Task: estimate the ML-r2SCAN result for Zr2ZnP2 in C2/m.
Answer: plasma frequency ωp 2.6 eV

Q: What does ML-r2SCAN give for ReRuOsB6 in Amm2?
A: The plasma frequency ωp is 4.3 eV.

Task: estimate the ML-r2SCAN result for V2W15In2 in P4/mmm.
Answer: plasma frequency ωp 3.6 eV

Q: What does ML-r2SCAN+rVV10 give for BaTiAuSb2 in P4/nmm?
A: The plasma frequency ωp is 2.9 eV.

Task: estimate the ML-r2SCAN result for La3Mn2Si8Rh15 in P63/mcm.
Answer: plasma frequency ωp 2.5 eV

Q: What does ML-r2SCAN give for ThFe2Zn2 in I4/mmm?
A: The plasma frequency ωp is 3.4 eV.

Task: estimate the ML-r2SCAN result for SrPdPuSe3 in Cmcm.
Answer: plasma frequency ωp 1.1 eV

Task: estimate the ML-r2SCAN result for Ca2YZn3 in Cmcm.
Answer: plasma frequency ωp 3.2 eV

Q: What does ML-r2SCAN give for Mg8Ag2Au in C2/m?
A: The plasma frequency ωp is 6.4 eV.

Q: What does ML-r2SCAN give for BaMg5Ge3 in Cmcm?
A: The plasma frequency ωp is 0.6 eV.

Task: estimate the ML-r2SCAN result for NiIr3Nb8 in P2/m.
Answer: plasma frequency ωp 3.8 eV

Q: What does ML-r2SCAN give for LiMgTi2TaC2O3 in P2_1/m?
A: The plasma frequency ωp is 3.0 eV.

Task: estimate the ML-r2SCAN result for Sr2Cu4ZnSc3 in P-4m2.
Answer: plasma frequency ωp 3.1 eV

Q: What does ML-r2SCAN give for Zr8C3ON3 in R-3m?
A: The plasma frequency ωp is 3.7 eV.

Task: estimate the ML-r2SCAN result for NaAc3GeS3 in Pm-3m.
Answer: plasma frequency ωp 1.1 eV

Task: estimate the ML-r2SCAN result for MgRh6Si3Sb in P-6m2.
Answer: plasma frequency ωp 3.3 eV

Task: estimate the ML-r2SCAN result for YRhAs in Pnma.
Answer: plasma frequency ωp 3.1 eV

Q: What does ML-r2SCAN give for Sc2ZnCo4Au in P4/mmm?
A: The plasma frequency ωp is 3.2 eV.

Task: estimate the ML-r2SCAN result for SrAg2SnGe in I4mm.
Answer: plasma frequency ωp 5.3 eV

Q: What does ML-r2SCAN give for Ba3Sn3Mg in C2/m?
A: The plasma frequency ωp is 1.0 eV.

Task: estimate the ML-r2SCAN result for TaRh4Ag3 in P4/mmm.
Answer: plasma frequency ωp 4.4 eV

Q: What does ML-r2SCAN give for Fe6CoRu in R-3m?
A: The plasma frequency ωp is 4.8 eV.

Q: What does ML-r2SCAN give for IrB3 in R-3m?
A: The plasma frequency ωp is 4.3 eV.

Q: What does ML-r2SCAN give for PtAg5 in Cmmm?
A: The plasma frequency ωp is 6.9 eV.